Output of a DFT surrogate for materials that may not exist (not first-principles results).

When amorphous tin zirconium boron oxynitride (Sn₀.₆₈Zr₀.₁₇B₀.₁₅O₀.₅₉₂N₀.₈₈₈) is calculated with ML-r2SCAN with HSE06's shift (remark: a learned potential made the glass; this method failed a lab check), the predicted Tauc gap is 2.06 eV.
When amorphous As50Ge24Te26 is calculated with ML-r2SCAN with HSE06's shift (remark: a learned potential made the glass; this method failed a lab check), the predicted Tauc gap is 0.60 eV.
When amorphous Te₀.₆Ta₀.₄O₂.₂ is calculated with ML-r2SCAN with HSE06's shift (remark: a learned potential made the glass; this method failed a lab check), the predicted Tauc gap is 3.81 eV.
We ran ML-r2SCAN with HSE06's shift on amorphous Si63Al29Co8 oxynitride with 5% N (remark: a learned potential made the glass; this method failed a lab check) and found that its predicted Tauc gap is 5.22 eV.
We ran ML-r2SCAN with HSE06's shift on amorphous Hf₀.₆Al₀.₂₂Si₀.₁₈O₁.₈₉ (remark: a learned potential made the glass; this method failed a lab check) and found that its predicted Tauc gap is 5.74 eV.
When amorphous Al₀.₄₅Si₀.₄₄Hf₀.₁₁O₁.₇₈ is calculated with ML-r2SCAN with HSE06's shift (remark: a learned potential made the glass; this method failed a lab check), the predicted Tauc gap is 6.24 eV.
We ran ML-r2SCAN with HSE06's shift on amorphous P12As8Se65Te15 (remark: a learned potential made the glass; this method failed a lab check) and found that its predicted Tauc gap is 1.17 eV.
We ran ML-r2SCAN with HSE06's shift on amorphous Hf₀.₃₇Ta₀.₂₈Sr₀.₂₃Si₀.₁₂O₁.₉₁ (remark: a learned potential made the glass; this method failed a lab check) and found that its predicted Tauc gap is 5.18 eV.
We ran ML-r2SCAN with HSE06's shift on amorphous Hf58Ge30Zn12 oxide (remark: a learned potential made the glass; this method failed a lab check) and found that its predicted Tauc gap is 5.05 eV.
We ran ML-r2SCAN with HSE06's shift on amorphous aluminum hafnium silicon oxynitride (Al₀.₅₆Hf₀.₂₆Si₀.₁₈O₀.₆₈₈N₀.₆₈₈) (remark: a learned potential made the glass; this method failed a lab check) and found that its predicted Tauc gap is 4.08 eV.
We ran ML-r2SCAN with HSE06's shift on amorphous indium zirconium oxynitride (In₀.₉₁Zr₀.₀₉O₁.₁₆₂N₀.₂₅₅) (remark: a learned potential made the glass; this method failed a lab check) and found that its predicted Tauc gap is 2.00 eV.
When amorphous Zn₀.₄₁Ge₀.₃₁W₀.₂₁Al₀.₀₇O₁.₇₇ is calculated with ML-r2SCAN with HSE06's shift (remark: a learned potential made the glass; this method failed a lab check), the predicted Tauc gap is 4.24 eV.
When amorphous Al₀.₈₇Nb₀.₀₈Zr₀.₀₅O₁.₆ is calculated with ML-r2SCAN with HSE06's shift (remark: a learned potential made the glass; this method failed a lab check), the predicted Tauc gap is 4.58 eV.
When amorphous Ti₀.₈₈P₀.₁₂O₂.₀₆ is calculated with ML-r2SCAN with HSE06's shift (remark: a learned potential made the glass; this method failed a lab check), the predicted Tauc gap is 4.05 eV.
When amorphous In₀.₇₁Mg₀.₂₄As₀.₀₅ is calculated with ML-r2SCAN with HSE06's shift (remark: a learned potential made the glass; this method failed a lab check), the predicted Tauc gap is 1.23 eV.
When amorphous S₀.₇₆Te₀.₁₁Mg₀.₀₈Se₀.₀₅ is calculated with ML-r2SCAN with HSE06's shift (remark: a learned potential made the glass; this method failed a lab check), the predicted Tauc gap is 1.66 eV.
When amorphous Al82Si12Mg6 oxide is calculated with ML-r2SCAN with HSE06's shift (remark: a learned potential made the glass; this method failed a lab check), the predicted Tauc gap is 5.62 eV.
When amorphous Te₀.₆₄Sb₀.₂₆P₀.₁ is calculated with ML-r2SCAN with HSE06's shift (remark: a learned potential made the glass; this method failed a lab check), the predicted Tauc gap is 0.58 eV.
When amorphous Hf₀.₅₁Zr₀.₃₉Al₀.₁O₁.₉₅ is calculated with ML-r2SCAN with HSE06's shift (remark: a learned potential made the glass; this method failed a lab check), the predicted Tauc gap is 5.27 eV.
When amorphous Si49Zr29Hf22 oxide is calculated with ML-r2SCAN with HSE06's shift (remark: a learned potential made the glass; this method failed a lab check), the predicted Tauc gap is 5.66 eV.
We ran ML-r2SCAN with HSE06's shift on amorphous Zr₀.₈₄Al₀.₁₂Sc₀.₀₄O₁.₉₂ (remark: a learned potential made the glass; this method failed a lab check) and found that its predicted Tauc gap is 5.15 eV.
When amorphous La₀.₇₄Sc₀.₂₆Ox is calculated with ML-r2SCAN with HSE06's shift (remark: a learned potential made the glass; this method failed a lab check), the predicted Tauc gap is 5.03 eV.
When amorphous Ni83Al17 oxide is calculated with ML-r2SCAN with HSE06's shift (remark: a learned potential made the glass; this method failed a lab check), the predicted Tauc gap is 4.03 eV.
We ran ML-r2SCAN with HSE06's shift on amorphous Ta₀.₅₅Al₀.₃₁Bi₀.₀₈Hf₀.₀₆O₂.₀₈ (remark: a learned potential made the glass; this method failed a lab check) and found that its predicted Tauc gap is 4.67 eV.
When amorphous Sn₀.₇La₀.₃O₁.₈₅ is calculated with ML-r2SCAN with HSE06's shift (remark: a learned potential made the glass; this method failed a lab check), the predicted Tauc gap is 3.09 eV.
When amorphous Ta₀.₇₈La₀.₁₈Zn₀.₀₄O₂.₂₆ is calculated with ML-r2SCAN with HSE06's shift (remark: a learned potential made the glass; this method failed a lab check), the predicted Tauc gap is 4.77 eV.
We ran ML-r2SCAN with HSE06's shift on amorphous Si₀.₆₁Y₀.₂₉Al₀.₁O₁.₈ (remark: a learned potential made the glass; this method failed a lab check) and found that its predicted Tauc gap is 6.53 eV.
When amorphous S₀.₅₈Si₀.₂₂As₀.₂ is calculated with ML-r2SCAN with HSE06's shift (remark: a learned potential made the glass; this method failed a lab check), the predicted Tauc gap is 2.50 eV.
When amorphous Si₀.₈₅Zn₀.₁₅O₁.₈₅ is calculated with ML-r2SCAN with HSE06's shift (remark: a learned potential made the glass; this method failed a lab check), the predicted Tauc gap is 5.55 eV.
When amorphous Hf74Y21La5 oxynitride with 24% N is calculated with ML-r2SCAN with HSE06's shift (remark: a learned potential made the glass; this method failed a lab check), the predicted Tauc gap is 3.79 eV.
We ran ML-r2SCAN with HSE06's shift on amorphous Sc₀.₆Ta₀.₂₅Nb₀.₁₅O₁.₉ (remark: a learned potential made the glass; this method failed a lab check) and found that its predicted Tauc gap is 4.60 eV.
We ran ML-r2SCAN with HSE06's shift on amorphous Al₀.₆₅Ti₀.₃₅O₁.₆₈ (remark: a learned potential made the glass; this method failed a lab check) and found that its predicted Tauc gap is 4.28 eV.